Predictions of a model fitted to DFT (not calculations)

Calculations on Na10MnCoSbO10 (P3) with ML-r²SCAN+U yield a bulk modulus divided by modulus of rigidity of 1.82.
Calculations on ReScMgN4 (R3) with ML-DFT (r2SCAN) yield an electron DOS effective mass of 2.9 m0.
With ML-DFT (r2SCAN), we obtain for In4Ir3Co (I4/mmm) an RMS Fermi velocity of 6.45 ×10⁵ m/s.
Calculations on Cu2Hf4SbP (Pm) with ML-DFT (r2SCAN) yield a plasma frequency along the direction where it is lowest of 2.32 eV.
With ML-r²SCAN+rVV10, we obtain for ZnCaSrP2 (Cmc21) (T = 300 K) a 4ph percentage of the scattering rate of heat-carrying modes of 6.6.
Calculations on Cu3FrS2 (P-3m1) with ML-r²SCAN+rVV10 shifted to the HSE06 gap yield a maximum theoretical PV efficiency for a 0.5-micrometer-thick absorber (direct absorption only) of 4.8 %.
With ML-DFT (r2SCAN), we obtain for MoBa2O5 (C2) a vibrational Helmholtz free energy at 200 K of 37.3 meV per atom.
Calculations on Zn2Mn2O7 (Fd-3m) with ML-DFT (r2SCAN) yield a magnetization of 0.538 T.
Calculations on P on S's site in LaTa3W2MoS12 (P-1) with ML-r²SCAN+rVV10, against HSE06's band edges yield a distance of the deepest charge transition level from the closer band edge of 0.278 eV.
Calculations on Ga4Ru3CoCa2 (P-4m2) with ML-DFT (r2SCAN) yield a stiffness matrix element C44 of 32.7 GPa.
With ML-r²SCAN shifted to the HSE06 gap + spin-orbit coupling, we obtain for BiCdRbK2Cl8 (P-1) an estimated absorption onset relative to the band gap of 0.080 eV.
Calculations on Al3CuSc5 (P63/mcm) with ML-DFT (r2SCAN) yield a magnetization of 0.047 T.